Read every value below as a machine-learned estimate of what the stated method would give, not as a calculation or measurement. Some random noise has been added.

The interfacial segregation energy that ML-estimated r2SCAN assigns to an interface between Ti5Ge3 and SiGe(110) containing substitutional Sb on the Si site (remark: an idealized interface) is -0.8 eV.
What does ML-estimated r2SCAN give for the bulk-to-interface transfer energy (dopant energy at the best interface site minus that in the semiconductor) of the Cr interstitial located at the Si(001)/Mo2B boundary (remark: an idealized interface)? -2.3 eV.
With the ML-estimated r2SCAN functional, the best-site segregation energy (interface minus semiconductor interior) for an interstitial Sc atom where Sn meets Si(001) (remark: an idealized interface) works out to -1.9 eV.
For an interstitial Ni atom at the interface between NiSb and Si(001) (remark: an idealized interface), the segregation energy per atom (most stable interface position minus a position inside the semiconductor) at the ML-estimated r2SCAN level of theory is about -1.46 eV.
We report the ML-estimated r2SCAN energy of segregation (dopant at the optimal interface site minus dopant in the semiconductor) for one C atom in place of a host Si atom at the interface of WNi4 (relaxed from COD 1523560) on Si(110) (remark: an idealized interface) as -1.63 eV.
If you need the segregation energy per dopant atom for N substituting for Si at an interface site in the PdGe (MnP type)/Si(111) stack (remark: an idealized interface), ML-estimated r2SCAN gives -1.09 eV.
The table lists the ML-estimated r2SCAN interface segregation energy (lowest-energy interface site minus semiconductor bulk site) for the Mg-on-Si substitution at an interface site in the Y2Au/Si(110) stack (remark: an idealized interface) as -2.76 eV.
Entry for Sc at an interstitial site located at the Si(001)/amorphous Ta0.9Nb0.1O2.5 boundary (remark: an idealized interface; a learned potential made the glass): ML-estimated r2SCAN energy of segregation (dopant at the optimal interface site minus dopant in the semiconductor) = -3.9 eV.
ML-estimated r2SCAN predicts the segregation energy (energy change on moving the dopant from inside the semiconductor to its most stable interface site) for the Pd_i defect at the buried interface of amorphous Si0.7Ge0.3O2-covered Si(001) (remark: an idealized interface; a learned potential made the glass) to be about -2.1 eV.
The ML-estimated r2SCAN bulk-to-interface segregation energy for Ta at an interstitial site at the interface of BaSi on Ge(111) (remark: an idealized interface) is about -3.2 eV.
Evaluating the best-site segregation energy for one Se atom in place of a host Ge atom at the Ge(001) face beneath a layer of VIr3 (remark: an idealized interface) with ML-estimated r2SCAN gives about -1.5 eV.
